# Predictions of a model fitted to DFT for possibly hypothetical materials (not calculations)

ML-r2SCAN meta-GGA run on ThZr2Sb2 (space group P4/mbm) finished: interband contribution to ε_2 at 5 eV = 11.1
ML-r2SCAN meta-GGA run on Sc3CSe3 (space group P2_1/m) finished: interband contribution to ε_2 at 5 eV = 7.58
ML-r2SCAN meta-GGA run on TaVMnGa (space group F-43m) finished: interband contribution to ε_2 at 5 eV = 11.3
ML-r2SCAN meta-GGA run on Rh2Au3Cu2 (space group C2/m) finished: interband contribution to ε_2 at 5 eV = 5.48